According to ML-r2SCAN and r2SCAN+rVV10, Cs4Al3GaCl16 (space group Pnma) has an electronic dielectric constant of 2.53. According to ML-DFT (r2SCAN), LuCsF4 (space group I-4m2, No. 119) has an electronic part of the relative permittivity at the r²SCAN level of 2.17. At the ML-HSE06 + SOC level, a Mg0.1875Cd0.8125Se/Hg0.3125Mg0.6875S0.5Te0.5 heterostructure, strained to InP (001) (remark: this method failed a lab check) shows a band offset CBM(Hg0.3125Mg0.6875S0.5Te0.5) − CBM(Cd0.8125Mg0.1875Se) of 0.33 eV. At the ML-DFT (r2SCAN) level, the Al3InZr2 (20-25) surface (space group R-3m, No. 166) shows an electron work function of 3.91 eV. According to ML-DFT (r2SCAN), W3TaAl3N8 (space group P63/mmc, No. 194) has an electronic part of the relative permittivity at the r²SCAN level of 11.0. At the ML-r2SCAN+rVV10 level, a-GeSiTeSe (atomic ratio Ge:Si:Te:Se = 15:29:50:6) (remark: a learned potential made the glass) shows an elastic modulus of 22.1 GPa. According to ML-r2SCAN+U+rVV10, W6InCCl18 (space group P1, No. 1) has a hole mass of 14.0 m_e. At the ML-r2SCAN+rVV10 level, orthorhombic PbBr2(001) covered by W(110) [Im-3m] (remark: this method failed a lab check) shows a work of separation per unit area of 1.16 J/m^2. At the ML-r2SCAN+rVV10 with HSE06 band edges level, the ZrC(100)/monolayer MoSSe (Se side down) junction (remark: this method failed a lab check) shows an n-type Schottky barrier of 0.47 eV. According to ML-r2SCAN+rVV10, BiAu2SrO (space group P4/nmm, No. 129) has a plasma frequency of 4.06 eV. According to ML-DFT (r2SCAN), SrCa3Mg16Sn8 (space group I-42m) (remark: without LO-TO splitting) has a highest phonon wavenumber at q = 0 (without LO–TO splitting) of 279 cm^-1. At the ML-r2SCAN+rVV10 level, cubic C(111) covered by tetragonal SnO2(110) (remark: this method failed a lab check) shows a work of separation per unit area of 2.65 J/m^2. According to ML-r2SCAN+rVV10, tetragonal Ba2PbO4(001) covered by cubic NiAl(110) (remark: this method failed a lab check) has a work of separation per unit area of 1.61 J/m^2. At the ML-DFT (r2SCAN) level, SrZnC2O6 (space group R-3, No. 148) shows a static dielectric constant of 10.0. At the ML-r2SCAN+rVV10 level, H14GeMo4N2F6 (space group P-1, No. 2) shows a conduction-band effective mass of 3.9 m_e. At the ML-DFT-PBEsol level, Ca5Si2Bi (space group I4/mcm, No. 140) shows a bulk modulus B0 of 40.5 GPa. According to ML-r2SCAN, quasi-harmonic to first order, SrMg15O16 (space group Cmmm) has a direction-averaged linear expansion coefficient αL(300 K) computed with the r2SCAN functional of 12.1 ppm/°C. According to an ML model of a dielectric-dependent hybrid + SOC, a SrHfO3/KTaO3 heterostructure, strained to BiIn0.5Y0.5O3 (001) (remark: this method failed a lab check) has a band offset CBM(KTaO3) − CBM(SrHfO3) of -2.44 eV. At the ML-DFT (r2SCAN) level, the CaSc7V7O32S (010) surface (space group Cm, No. 8) shows a γ_surf of 0.77 J/m^2. At the ML-DFT (r2SCAN) level, β-Ga2O3(001) covered by ZrCu5 shows an interfacial energy of -0.71 J/m^2. According to ML-r2SCAN+rVV10, CaCsSb (space group P4/nmm, No. 129) (at 300 K) has a κL (isotopically pure) of 1.52 W/mK. At the ML-hybrid DFT (HSE06) level, Ni2BaCl6 (space group P-31m, No. 162) shows an electronic dielectric constant of 3.09. At the ML-DFT (r2SCAN) level, the interface between Y3Ti and a-HfSiO4, with 2 O/nm² at the interface (remark: a learned potential made the glass) shows a work of adhesion Wad for rigid separation of 3.24 J/m^2. At the ML-DFT (r2SCAN) level, the La2Te (112) surface (space group I4/mmm, No. 139) shows an electron work function of 2.76 eV.